A fitted model's guesses for possibly hypothetical materials.

- CoH6Pd3 (P1): ML-r2SCAN largest atom-resolved magnetic moment 1.6 μ_B